Surrogate-model predictions

- 4H-SiC, substitutional tellurium on the silicon sublattice beside beryllium on the silicon site: ML-estimated HSE06 energy lowering upon pairing, Be_Si(-2) + Te_Si(0) → Be_Si–Te_Si(-2) 0.57 eV